Estimates, from a fitted model

For each compound: ML-estimated bandgap [eV]; ML-estimated enthalpy of formation [eV/atom]; ML-estimated atomic volume [Å³]; ML-estimated melting temperature [K]
Ca1 O2 Sr1: 6.12 -3.2 15.38 2662
Cs3MoClO4: 4.47 -2.2 25.4 1035
SrMg2P2 [P-3m1]: 2.09 -1.1 23.2 1827
Ca0.07Ge0.93Se: 1.26 -0.37 23.9 870
As1.8P0.2Os: 0.85 -0.30 16.55 1607
Bi2 Na3 Nd1: 0.18 -0.67 29.2 1135
Bi2 Cu3 O9 Te1: 1.83 -1.1 12.57 1294
Ag1 Nb2 O8 V1: 2.33 -2.4 11.88 1390